ML-r²SCAN+rVV10 gives the Mg4 S5 Sn1(301) surface (space group I4/mmm) a surface energy σ of 0.5 J m⁻².
ML-DFT-PBEsol predicts that Ta5B6 (space group Cmmm) has a formation enthalpy of -0.8 eV per atom.
ML-DFT (r2SCAN) gives Bi2 Mg2 O2 S3 (space group C2/m) (remark: without LO-TO splitting) a top zone-centre optical mode of 558 1/cm.
ML-r²SCAN with HSE06 band edges predicts that a substitutional Cl impurity at the O site in ZnSiO3 (zinc metasilicate) (space group C2/c) (growth conditions most conducive to defect formation) (remark: further charges may be stable) has a formation energy (EF = Eg/2) of 1.2 eV.
ML-r²SCAN with HSE06 band edges predicts that ScRu on an AlGaN2(000-1) substrate (remark: this method failed a lab check) has an electron injection barrier of 1.6 eV.
ML-hybrid DFT (HSE06) predicts that the (010) surface of InTiO3 (space group P21/c) (from the bulk band edges) has an IP of 6.1 eV.
ML-r²SCAN with hybrid band edges gives amorphous B0.8Be0.2O1.4 on 4H-SiC (remark: a learned potential made the glass; this method failed a lab check) a conduction band offset (barrier for electrons) of 3.3 eV.
an ML model of a learned potential predicts that melt-quenched amorphous 25.4Al2O3–46.2SiO2–20Y2O3–8.5Ta2O5 (mol%) has a mass per unit volume of 4.0 g/cm3.
ML-DFT (r2SCAN) predicts that amorphous Si71Mo21Zn8 oxide (remark: a learned potential made the glass) has an ε(0) of 5.4.
ML-r²SCAN+rVV10 predicts that amorphous Zn78Y22 oxide (remark: a learned potential made the glass) has a density (d) of 5.4 g/cm3.
ML-DFT (r2SCAN) predicts that TiCo3 on a Si(110) substrate has an interface energy per unit area of 0.3 J m⁻².
ML-hybrid DFT (HSE06) predicts that N6 Sr1 Ti4 (space group Cmcm) has a predicted bandgap of 1.0 eV.
ML-DFT (r2SCAN) gives Ag1 Dy1 S3 Sr1 (space group C2/m) an electron band mass of 0.4 m_0.
ML-r²SCAN+rVV10 gives the Cd2 Mg1 Se3(010) surface (space group Cc) (from the bulk band edges) an IP of 6.3 eV.
ML-r²SCAN+rVV10 gives monolayer PtS2 on Mo(111) a rigid work of separation of 4.4 J m⁻².
ML-r²SCANh gives Mg1 O12 S2 Sc2 Se2 (space group P1) (remark: without LO-TO splitting) a top zone-centre optical mode of 1139 1/cm.